Machine-learning estimates for possibly hypothetical materials:

Calculations on a (100) slab of cubic LaF$_3$ (space group Pm$\bar{3}$m) with ML-r2SCAN+rVV10 yield an ionization potential of 9.30 eV.